1. Au₂SrO₄ in I4₁/a, tetragonal, substitutional F impurity at the O site: ML-r2SCAN with HSE06 band edges (remark: further charges may be stable) transition level above valence band (0/-1) 2.54 eV
2. CuY₃GeSe₇ in P6₃, hexagonal, substitutional As impurity at the Se site: ML-DD-RSH-CAM (remark: further charges may be stable) transition level above valence band (0/-1) 0.84 eV
3. ZrMg₂S₄ in P4₁22, tetragonal, Mg-site vacancy: ML-HSE06 hybrid DFT (remark: further charges may be stable) transition level above valence band (0/-1) 0.88 eV
4. Hg₃Cu₄ErNa₃Ge₃S₁₄ in I4̄, tetragonal, Na-on-Hg antisite: ML-r2SCAN with HSE06 band edges (remark: further charges may be stable; 4f levels left out) transition level above valence band (0/-1) 0.15 eV
5. BN in P6₃mc, hexagonal, substitutional Be impurity at the B site: ML-DD-RSH-CAM (remark: further charges may be stable) transition level above valence band (0/-1) 0.68 eV
6. Ba2AgSb in Fm-3m, Sn on Sb's site: ML-HSE06 hybrid DFT (remark: further charges may be stable) transition level above valence band (0/-1) 0.01 eV
7. Ba2SnO4 in I4/mmm, Ni on Sn's site: ML-r2SCAN with HSE06 band edges (remark: further charges may be stable) transition level above valence band (0/-1) 1.75 eV
8. Bi₂O₅Se in Aem2, orthorhombic, substitutional Cl impurity at the O site: ML-r2SCAN+rVV10 with HSE06 band edges (remark: further charges may be stable) transition level above valence band (0/-1) 2.64 eV